{"formula": "SnCu6GeTe10", "sg": "Pma2, No. 28", "xc": "ML-DFT-r2SCAN", "plasma frequency [eV]": 2.44}
{"formula": "Pd6Ag5Te", "sg": "Immm", "xc": "ML-DFT-r2SCAN", "estimated band gap [eV]": 0.00}